Estimates, from a fitted model

# ML-estimated bulk modulus K [GPa]; ML-estimated melting temperature [K]
SrReH9: 26.5 670
Zn₂Ag₂Se₃: 53 1200
Si₃Rh₅: 222 1800
PrInIr: 102 1700
Cr₄GeB₂O₁₀: 180 1800
Ir₀.₉Re₀.₁: 353 2700
Zn₀.₇₈Be₀.₂₂Te: 54 1400
Pb3In2O6: 86 1300
Sr2YbTaO6: 144 2600
Al₂(CoSi)₃: 172 1600
BaZnV2O7: 54 1200
CdB2Se4: 57 1100
Ir0.7735Hf0.1365Se2: 115 1600
Nb₉.₃₅Co₃.₆₅: 208 1700
Cs₂ZnH₄: 11.8 600
CaSe₂: 51 1400
SrSnN₂ [I4/mcm, tetragonal]: 115 1700
Ba₅P₃F: 36.4 1500
SrF₃ [R3̄c, rhombohedral]: 61 970
Ga0.08Fe0.92CO3: 118 1200
YCl₂ (yttrium dichloride): 28.0 1000
N₃O [C2/m, monoclinic]: 8.6 220
AlBrO: 36.7 1100
PrNi₄As₁₂ [Im3̄, cubic]: 111 1200